Machine-learning estimates, not calculations

formula & theory & remark & work of separation [J/m²] \\
\hline
cementite-type Cr3C(010) on top of tetragonal Zr2Ni(110) & ML-predicted r²SCAN+rVV10 & - & 5.1 \\
orthorhombic Pt3Ge2(001) on top of PuBr3-type DyCl3(001) & ML-predicted r²SCAN+rVV10 & this method failed a lab check: work of separation & 0.4 \\
tetragonal V5Si3(100) on top of hexagonal Be(0001) & ML-predicted r²SCAN+rVV10 & - & 3.7 \\
orthorhombic W2C(010) on top of cubic Ge(111) & ML-predicted r²SCAN+rVV10 & this method failed a lab check: work of separation & 2.9 \\
tetragonal TiAl3(101) on top of tetragonal Y2BiO2(001) & ML-predicted r²SCAN+rVV10 & - & 2.3 \\
cubic Ca(111) on top of cubic PtSn2(111) & ML-predicted r²SCAN+rVV10 & - & 1.8 \\
F-43m CuI(100) on Pm-3m RbMnF3(100) & ML-predicted r²SCAN+rVV10 & - & 0.4 \\
Pm-3m HoTl(110) on Ia-3 Dy2O3(110) & ML-predicted r²SCAN+rVV10 & this method failed a lab check: work of separation & 2 \\
Ce(111)/FeB-structured TiB(101) interface & ML-predicted r²SCAN+rVV10 & this method has passed no lab check, and failed one on pairs that react & 3.5 \\
β-NaN3(01-12) on top of orthorhombic AlInN2(100) [wurtzite (11-20)] & ML-predicted r²SCAN+rVV10 & - & 0.7 \\
Fm-3m Rh(110) on P4/mmm TiAl(001) & ML-predicted r²SCAN+rVV10 & - & 6 \\
fcc Co(110) on top of spinel ZnAl2S4(110) & ML-predicted r²SCAN+rVV10 & this method failed a lab check: work of separation & 1.9 \\